Crystal & Space group & Case & Theory & Remark & Result \\
\hline
Ag2Zr(BO3)2 & C2/m, monoclinic & temperature: 300 & ML-r²SCAN & - & mean κ_lat at 300 K with no phonon–isotope scattering (r2SCAN phonon BTE) 2.2 W/m-K \\
S-Te-Sr glass (30 at.% Te and 14 at.% Sr, balance S) & - & - & ML-r²SCAN & a learned potential made the glass & DC dielectric constant 18 \\
(20-21)-oriented SrRu3Ga2 surface & P6/mmm, hexagonal & - & ML-r²SCAN & - & electron work function 3.7 eV \\
(010)-oriented Ba2CaP2 surface & Ibam, orthorhombic & - & ML-BEEF-vdW, on RPBE's structures & - & adsorption energy ΔE_ads of OH calculated with the BEEF-vdW functional -0.7 eV \\
PbSnO3/LaScO3 heterojunction, strained to AgNbO3 (001) & - & - & an ML model of a dielectric-dependent hybrid + SOC & this method failed a lab check & conduction-band offset (LaScO3 minus PbSnO3) 2.6 eV \\
Ca2ZrVO6 & P2_1/c, monoclinic & - & ML-r²SCAN+U & - & formation enthalpy -3.3 eV/atom \\
YZr2Ge & P6_3/mmc, hexagonal & - & ML-r²SCAN & - & predicted E_gap 0.0 eV \\
R-3m Th3N4(0001) on I4/mmm Sr2TiO4(001) & - & - & ML-r²SCAN+rVV10 with HSE06 band edges & - & valence-band offset (Th3N4 minus Sr2TiO4) 2.3 eV \\
Al0.8125Ga0.1875N/Mg0.375Zn0.625O on GaN(0001) & - & - & ML-HSE06 + SOC & this method failed a lab check & valence-band offset (Al0.8125Ga0.1875N minus Mg0.375Zn0.625O) -0.2 eV \\
Mn6Co3Cu6O23 & Cmcm, orthorhombic & - & ML-r²SCAN+U & - & formation enthalpy -1.4 eV/atom \\
ScGe on top of CdZnTe2(110) & - & - & ML-r²SCAN & - & interface energy 0.1 J/m2 \\
CeTi3P & P1, triclinic & - & ML-r²SCAN & - & r2SCAN plasma frequency 1.2 eV \\
Cs2Ta6In9Se18 & P4/mmm & - & ML-r²SCAN+rVV10 & - & formation enthalpy -0.8 eV/atom \\
Ni17Ca7O24 & Pmm2, orthorhombic & - & ML-r²SCAN & - & me* 2.2 m_e \\
C10H12F6AsO2Cl & P-1, triclinic & - & ML-r²SCAN+rVV10 & - & formation enthalpy -0.7 eV/atom \\
SbNbO4 & P2/c, monoclinic & - & ML-r²SCAN & - & predicted E_gap 2.5 eV \\